Properties predicted by machine learning for real and hypothetical materials:

ML-r2SCAN meta-GGA run on SrMn2Sb2 (Pmc21) finished: E(next same-spin CB) − E(lowest CB) = 0.07 eV
ML-r2SCAN+U run on Ni2SiF8 (C2/m) finished: E(next same-spin CB) − E(lowest CB) = 0.04 eV
ML-r2SCAN+rVV10 run on LaCe3O4F4 (Amm2) finished: E(next same-spin CB) − E(lowest CB) = 0.08 eV
ML-r2SCAN+U run on CrV2SmO6 (R3, No. 146) finished: E(next same-spin CB) − E(lowest CB) = 0.27 eV
ML-r2SCAN+rVV10 run on NiAl2Se4 (P-3m1) finished: E(next same-spin CB) − E(lowest CB) = 0.01 eV
ML-r2SCAN+U run on Ca2MnPuO6 (P-1, No. 2) finished: E(next same-spin CB) − E(lowest CB) = 0.20 eV
ML-r2SCAN+U run on CrSnVF6 (P-31c) finished: E(next same-spin CB) − E(lowest CB) = 0.04 eV
ML-r2SCAN+U run on SiV2O6 (Cm, No. 8) finished: E(next same-spin CB) − E(lowest CB) = 0.09 eV
ML-r2SCAN meta-GGA run on CsCoHfS3 (P-1, No. 2) finished: E(next same-spin CB) − E(lowest CB) = 0.12 eV
ML-r2SCAN+U run on Ga2FeMoO6 (C2/c) finished: E(next same-spin CB) − E(lowest CB) = 0.01 eV
ML-r2SCAN meta-GGA run on Cu3PuO4 (I4/mmm, No. 139) finished: E(next same-spin CB) − E(lowest CB) = 0.05 eV
ML-r2SCAN+rVV10 run on KCrP2Te4S3 (Cmc2_1, No. 36) finished: E(next same-spin CB) − E(lowest CB) = 0.01 eV
ML-r2SCAN+U run on Al13Mn8O30 (P-1, No. 2) finished: E(next same-spin CB) − E(lowest CB) = 0.06 eV
ML-r2SCAN+U+rVV10 run on RbMnVCl6 (C2, No. 5) finished: E(next same-spin CB) − E(lowest CB) = 1.54 eV
ML-r2SCAN+U run on Mn2PdPtPb2O12 (C2, No. 5) finished: E(next same-spin CB) − E(lowest CB) = 0.42 eV
ML-r2SCAN+U run on Zn4FeO5 (P-1, No. 2) finished: E(next same-spin CB) − E(lowest CB) = 2.00 eV
ML-r2SCAN meta-GGA run on InCoW3S8 (P2/m) finished: E(next same-spin CB) − E(lowest CB) = 0.07 eV
ML-r2SCAN+U run on Sn2VS6 (C2/c) finished: E(next same-spin CB) − E(lowest CB) = 0.03 eV
ML-r2SCAN meta-GGA run on Mn3VCr3InO16 (P1, No. 1) finished: E(next same-spin CB) − E(lowest CB) = 0.10 eV
ML-r2SCAN+U+rVV10 run on Fr2MoCl6 (Fm-3m) finished: E(next same-spin CB) − E(lowest CB) = 1.77 eV
ML-r2SCAN meta-GGA run on Na3AlCr2Se6 (C2/m, No. 12) finished: E(next same-spin CB) − E(lowest CB) = 0.08 eV
ML-r2SCAN+rVV10 run on VC10N2H8Fe3 (I222, No. 23) finished: E(next same-spin CB) − E(lowest CB) = 0.03 eV
ML-r2SCAN meta-GGA run on CuAs2TeO8 (P2_1/m, No. 11) finished: E(next same-spin CB) − E(lowest CB) = 0.02 eV
ML-r2SCAN+U run on CuMn2InO4 (P-3m1, No. 164) finished: E(next same-spin CB) − E(lowest CB) = 1.43 eV